Calculated results with some random noise added

With approximate HSE, we obtain for a B–Zn defect pair (B_Ga–Zn_Ga) in hexagonal GaN a binding energy E_b (energy released on pairing) for (B_Ga–Zn_Ga)^1- formed from B_Ga^0 + Zn_Ga^1- of -0.05 eV.